# Surrogate-model predictions for real and hypothetical materials

With ML-r²SCAN, we obtain for amorphous Si59La21Y20 oxynitride with 33% N (remark: a learned potential made the glass) a formation energy of -2.63 eV/atom.
Calculations on Ge52Se48 glass with ML-r²SCAN+D3 (remark: a learned potential made the glass) yield a formation energy of -0.11 eV/atom.
With ML-r²SCAN, we obtain for Ga0.57La0.24Al0.19O0.78N0.48 glass (remark: a learned potential made the glass) a formation energy of -2.08 eV/atom.
Calculations on Sc0.5Ga0.42Y0.08O0.98N0.35 glass with ML-r²SCAN (remark: a learned potential made the glass) yield a formation energy of -2.47 eV/atom.
With ML-r²SCAN+D3, we obtain for S64Ge29Sb7 glass (remark: a learned potential made the glass) a formation energy of -0.27 eV/atom.
Calculations on amorphous Si80Mg16Ti4 oxide with ML-r²SCAN (remark: a learned potential made the glass) yield a formation energy of -2.91 eV/atom.
With ML-r²SCAN, we obtain for Sr0.43Si0.4Ti0.17O1.2N0.25 glass (remark: a learned potential made the glass) a formation energy of -2.84 eV/atom.
With ML-r²SCAN+D3, we obtain for Se64Sb18Al18 glass (remark: a learned potential made the glass) a formation energy of -0.46 eV/atom.
Calculations on Si0.71Sr0.29O1.06N0.43 glass with ML-r²SCAN (remark: a learned potential made the glass) yield a formation energy of -2.46 eV/atom.
Calculations on Te81Ge11Si8 glass with ML-r²SCAN+D3 (remark: a learned potential made the glass) yield a formation energy of 0.07 eV/atom.
Calculations on amorphous Si76Sr24 oxynitride with 18% N with ML-r²SCAN (remark: a learned potential made the glass) yield a formation energy of -2.65 eV/atom.
Calculations on Si0.93Ta0.07O1.1N0.62 glass with ML-r²SCAN (remark: a learned potential made the glass) yield a formation energy of -2.12 eV/atom.
With ML-r²SCAN, we obtain for amorphous Sc72Al19Sb9 oxide (remark: a learned potential made the glass) a formation energy of -3.27 eV/atom.
Calculations on Te54Ga34Ge12 glass with ML-r²SCAN+D3 (remark: a learned potential made the glass) yield a formation energy of -0.22 eV/atom.
With ML-r²SCAN, we obtain for amorphous Si56Al44 oxynitride with 7% N (remark: a learned potential made the glass) a formation energy of -2.82 eV/atom.
Calculations on Se75Si14Ge11 glass with ML-r²SCAN+D3 (remark: a learned potential made the glass) yield a formation energy of -0.21 eV/atom.
Calculations on Si0.68Sc0.25Al0.07O1.41N0.29 glass with ML-r²SCAN (remark: a learned potential made the glass) yield a formation energy of -2.75 eV/atom.
Calculations on Al0.87Sc0.13O1.31N0.13 glass with ML-r²SCAN (remark: a learned potential made the glass) yield a formation energy of -2.99 eV/atom.
Calculations on Ga0.86Ti0.14O1.18N0.26 glass with ML-r²SCAN (remark: a learned potential made the glass) yield a formation energy of -2.06 eV/atom.
With ML-r²SCAN, we obtain for amorphous Y45Sb34Mg21 oxide (remark: a learned potential made the glass) a formation energy of -2.85 eV/atom.
With ML-r²SCAN, we obtain for amorphous Si78Ta13Al9 oxynitride with 30% N (remark: a learned potential made the glass) a formation energy of -2.26 eV/atom.
Calculations on Te60Ge23As17 glass with ML-r²SCAN+D3 (remark: a learned potential made the glass) yield a formation energy of 0.09 eV/atom.
Calculations on Te68Sb26Se6 glass with ML-r²SCAN+D3 (remark: a learned potential made the glass) yield a formation energy of 0.01 eV/atom.
With ML-r²SCAN, we obtain for MgO-SiO2-La2O3 glass (35.9 mol% SiO2 and 8.7 mol% La2O3, balance MgO) (remark: a learned potential made the glass) a formation energy of -3.09 eV/atom.